BaAcSc10 (Pmmm, #47) / ML-r2SCAN / plasma frequency: 1.8 eV
Ni27Rh9S32 (Imm2) / ML-r2SCAN / plasma frequency: 1.4 eV
Dy2Pt9Ge3 (C2/c, #15) / ML-r2SCAN / plasma frequency: 2.6 eV
LaNiAl9 (P63/mmc) / ML-r2SCAN / plasma frequency: 4.3 eV
Ag6VF12 (R-3, #148) / ML-r2SCAN / plasma frequency: 0.4 eV
SrMg2NbCu18Sn2 (P4mm, #99) / ML-r2SCAN / plasma frequency: 3.7 eV
SrPd3Ga2 (P6/mmm, #191) / ML-r2SCAN / plasma frequency: 5.0 eV
FeNi5Pd6 (P2/m, #10) / ML-r2SCAN / plasma frequency: 5.7 eV